compound; space group; functional; plasma frequency [eV]
FeNiPt; P3m1; ML-r²SCAN; 6.53